BaZn2F12 (P-1, No. 2) was studied in ML-r²SCAN+rVV10 and HSE06, where its static dielectric constant equals 8.4.